Estimates for ideal, clean interfaces

{"formula": "Hf2Si(101)/Nb(110) interface", "xc": "surrogate r2SCAN+rVV10", "ideal work of separation [J/m^2]": 3.83}